To the reader: each result here is what a machine-learned model estimates the named functional would give, not a calculation or measurement. Some random noise has been added.

For the vacancy-centred BiMgV cluster in elemental silicon (remark: all defects neutral), ML-HSE gives the total cluster binding energy as 4.43 eV.
In the ML-HSE description of the hydrogen-lithium pair (H_i–Li_i) in alpha-GaN, the E_bind (energy cost of separating the pair) for neutral defects is 1.3 eV.
The pair binding energy (neutral pair from neutral constituents, positive means attraction) that ML-HSE assigns to As on N's site next to interstitial B in h-BN (P63/mmc) is 2.3 eV.
System: the Se(F)-Mo(i) complex in cubic calcium fluoride; functional: ML-HSE; association energy (neutral pair from neutral constituents, energy cost of separating the pair): about 6.0 eV.
Entry for an extra S atom between lattice sites at the plane of contact between HfGe (FeB type) and Si (111) (remark: an idealized interface): ML-r²SCAN minimum segregation energy (interface minus semiconductor interior, at the most favourable site) = -1.94 eV.
Applied to the C–Mg complex (C_O–Mg_Hf) in tetragonal HfSiO4 (I4_1/amd), ML-HSE gives the binding energy E_b (positive means attraction) for neutral defects as 2.97 eV.
As for one Pt atom in an interstitial position at the buried interface of YZn-covered Si (110) (remark: an idealized interface), the interfacial segregation energy with ML-r²SCAN comes out at -2.65 eV.
At the ML-HSE level, the pair binding energy (positive = bound) for neutral pair from neutral constituents for Si at the Ge position next to Hf at the Ge position in α-quartz germanium(IV) oxide (P3121, #152) is about 0.8 eV.
According to ML-r²SCAN, the best-site segregation energy for the alpha-FeSi2/Si (100) interface with a single Cu interstitial (remark: an idealized interface) equals -1.4 eV.
In the ML-r²SCAN description of one S atom in place of a host Si atom in the interfacial region of Ni3Ge (Cu3Au type)/Si (111) (remark: an idealized interface), the segregation energy is about -1.7 eV.
